# Approximate values from a learned model for real and hypothetical materials (not first-principles results)

With ML-r2SCAN, we obtain for orthorhombic C4NiTi5 (#31) an unscreened plasma frequency of 2.52 eV. Calculations on Cr(110) on NaCl(110) (rock salt structure) with ML-r2SCAN+rVV10 with HSE06 band edges yield a Schottky barrier height for electrons of 1.68 eV.